{"compound": "K3Na2GaReH9", "space_group": "P212121", "method": "ML-r²SCAN shifted to the HSE06 gap", "direct optical absorption onset E_onset at 10 μm⁻¹ [eV]": 3.96}
{"compound": "Sn2GeS4", "space_group": "P2_1/c", "method": "ML-r²SCAN+rVV10 shifted to the HSE06 gap", "direct optical absorption onset E_onset at 10 μm⁻¹ [eV]": 2.92}
{"compound": "CuCoV4O12", "space_group": "P3", "method": "ML-r²SCAN+U shifted to the HSE06 gap", "direct optical absorption onset E_onset at 10 μm⁻¹ [eV]": 2.81}
{"compound": "BeCN3H6Cl3", "space_group": "C2/c", "method": "ML-r²SCAN+rVV10 shifted to the HSE06 gap", "direct optical absorption onset E_onset at 10 μm⁻¹ [eV]": 6.74}
{"compound": "Rb2NaScBr6", "space_group": "P2_1/c", "method": "ML-r²SCAN+rVV10 shifted to the HSE06 gap", "direct optical absorption onset E_onset at 10 μm⁻¹ [eV]": 4.91}
{"compound": "PH4TcO4", "space_group": "I41/a", "method": "ML-r²SCAN+rVV10 shifted to the HSE06 gap", "direct optical absorption onset E_onset at 10 μm⁻¹ [eV]": 4.19}
{"compound": "LiMg3Cl8", "space_group": "C2/m", "method": "ML-r²SCAN+rVV10 shifted to the HSE06 gap", "direct optical absorption onset E_onset at 10 μm⁻¹ [eV]": 3.30}
{"compound": "PuMn2SnO8", "space_group": "Pnnm", "method": "ML-r²SCAN shifted to the HSE06 gap", "direct optical absorption onset E_onset at 10 μm⁻¹ [eV]": 2.42}
{"compound": "RbBaPO4", "space_group": "P2_1/m", "method": "ML-r²SCAN shifted to the HSE06 gap", "direct optical absorption onset E_onset at 10 μm⁻¹ [eV]": 8.00}
{"compound": "RbSrBr3", "space_group": "C2/m", "method": "ML-r²SCAN+rVV10 shifted to the HSE06 gap", "direct optical absorption onset E_onset at 10 μm⁻¹ [eV]": 6.42}
{"compound": "Ca2NiRhO6", "space_group": "P2_1/c", "method": "ML-r²SCAN+U shifted to the HSE06 gap", "direct optical absorption onset E_onset at 10 μm⁻¹ [eV]": 1.38}
{"compound": "YMoB4", "space_group": "Pbam", "method": "ML-r²SCAN shifted to the HSE06 gap", "direct optical absorption onset E_onset at 10 μm⁻¹ [eV]": 0.87}
{"compound": "Ag2PbI4", "space_group": "Pmm2", "method": "ML-r²SCAN shifted to the HSE06 gap", "direct optical absorption onset E_onset at 10 μm⁻¹ [eV]": 3.43}
{"compound": "AlRuO3", "space_group": "R-3", "method": "ML-r²SCAN+U shifted to the HSE06 gap", "direct optical absorption onset E_onset at 10 μm⁻¹ [eV]": 1.79}
{"compound": "NbBr2F2", "space_group": "I4mm", "method": "ML-r²SCAN+rVV10 shifted to the HSE06 gap", "direct optical absorption onset E_onset at 10 μm⁻¹ [eV]": 3.47}
{"compound": "AgBi2NbO6", "space_group": "C2/c", "method": "ML-r²SCAN+rVV10 shifted to the HSE06 gap", "direct optical absorption onset E_onset at 10 μm⁻¹ [eV]": 4.00}